These calculated values have been blurred a little, so none is exact.

If you need the migration barrier (within the (0 0 1) plane) for interstitial Cl diffusion in La2O3 (P-3m1, hexagonal, -1 charge state) (remark: In r2SCAN a form with the displaced host atom further from the guest, or the host further rearranged, lies up to 0.4 eV below the lowest compact form), approximate HSE gives about 0.93 eV.
In this work, the segregation energy per defect for a Σ = 5 (210) iridium grain boundary with phosphorus segregated to the tight substitutional site at the approximate r²SCAN level is about -1.8 eV.
The approximate r²SCAN number for the binding energy (positive if they attract) (C_O(-1) + Ca_Ga(-1) → C_O–Ca_Ga(-2)) of C replacing O next to Ca replacing Ga (C_O–Ca_Ga) in beta-Ga2O3 is -0.9 eV.
With approximate r2SCAN (VASP, relaxed, force limit: 0.01), the segregation energy from the bulk for a-Mo0.33Si0.67/Si interface model 3 with Sn_Si in plane 4 (site 1, 4 Si in the first shell) is about -0.01 eV.
Entry for the junction between AgTaO3 and K0.5Ag0.5Ta0.75Nb0.25O3 (substrate: SrTiO3(001)): approximate dielectric-dependent hybrid + spin-orbit coupling hole barrier from the first layer into the second = about 0.05 eV.
The approximate r2SCAN+rVV10 with HSE06 band edges value of the valence offset (film less substrate) for P4/nmm LaOF(101) grown on Pbcn MgTe2O5(010) is about -0.45 eV.
When Mo migration by the interstitial mechanism in LaAlO3 (R-3c, rhombohedral, charge +2, unpaired electrons: 4) (remark: If the spin changes on the way, to 2 unpaired electrons, the barrier in r2SCAN could be as low as 0.89 eV; If the spin changes on the way, to 2 unpaired electrons, the barrier in HSE06 could be as low as 0.89 eV; If the spin changes on the way, to 0 unpaired electrons, the barrier in r2SCAN in the smaller cell could be as low as 1.03 eV; In r2SCAN, in the smaller cell, this record's own spin lies at only 1.24 eV at the highest saddle of the path with 0 unpaired electrons) is treated with approximate r²SCAN, the migration barrier (in all three dimensions) is 2.2 eV.
The approximate r2SCAN (Ansatz, on a learned potential's structure, mesh ang: 32, relaxed ang: 6.5) segregation energy per defect for a Σ = 13 (320) boundary in molybdenum with two atoms missing (one from the expanded site, one from the compressed site) is -1.60 eV.
The hole barrier for Tb/4H-SiC(000-1) (remark: this method failed its lab check; 4f levels left out), according to approximate r2SCAN with HSE06 band edges, is 1.22 eV.
System: Fm-3m CoSi2(111) on I41/amd WB(001); functional: approximate r2SCAN+rVV10; work of separation: 3.88 J/m².
Approximate r²SCAN predicts the segregation energy at the deepest site for N in W at 400 K to be -3.3 eV.
The approximate r²SCAN number for the lowest energy found relative to the nearest pair (charge +3, 4.54 Å apart) of C replacing Ga next to F replacing N (C_Ga–F_N) in wurtzite GaN is about 1.55 eV.
As for H in an interfacial interstitial site of the Si-on-Si0.75Ge0.25(001) heterostructure (0.83×10¹⁴ atoms/cm²) (remark: the alloy is an ordered stand-in), the segregation energy (from the interior of Si) with approximate r²SCAN comes out at about -0.03 eV.
